* Hf2Cu/4H-SiC (0001) Schottky contact: ML-r2SCAN energy per unit interface area 1.00 J/m2
* a-In38Ge13As24S25 (at.%): ML-r2SCAN+rVV10 (remark: a learned potential made the glass) material density 5.41 g/cm^3
* LuMoGe (P4/nmm): ML-r2SCAN bulk modulus B 129 GPa
* MgIrP (Pbca): ML-PBEsol+SOC electron-phonon resistivity at 300 K 81 μΩ·cm
* amorphous Sb56Te24Ga20: ML-r2SCAN with HSE06's shift (remark: a learned potential made the glass; this method failed a lab check) estimated optical gap E_opt from Tauc extrapolation 0.30 eV
* NbPd5 (Cmmm, #65): ML-r2SCAN E_form -0.35 eV per atom
* AlGeSn2 (P4/mmm, #123): ML-r2SCAN bulk modulus B 59 GPa
* In3BO6 (Pnma), B vacancy, in the growth that favours it most: ML-r2SCAN with HSE06 band edges (remark: further charges may be stable) formation energy ΔEf with the Fermi level at the center of the bandgap 5.25 eV
* TlAcGeS4 (P2_1/m, #11): ML-r2SCAN+rVV10 electron effective mass m* 0.79 m_0
* Cd2AsCl(0001) surface (R-3m, #166), from the bulk band edges: ML-HSE06 ionization energy 5.85 eV
* Li8Ga2Se2S3 (R-3): ML-r2SCAN estimated electronic band gap 2.02 eV
* TiMoRh6(100) surface (P4/mmm, #123): an ML model of the study of adsorption in HSE06+D4 (starting from r2SCAN's structures) E_ads(N) from HSE06+D4 -1.30 eV
* Mn3In3Fe2Cu3Se13 (P-4m2, #115), neutral selenium-site vacancy (VSe), Se-rich limit: ML-r2SCAN E_f 2.51 eV
* Ba8PbNi7F32 (Fm-3m, #225): ML-r2SCAN+U bulk modulus B 76 GPa
* ZrSi (111) covered by K (110): ML-r2SCAN+rVV10 (remark: this method failed a lab check) interfacial work of separation 0.87 J/m2
* ZnRh2Sn3 (P3m1, #156): ML-r2SCAN bulk modulus B 115 GPa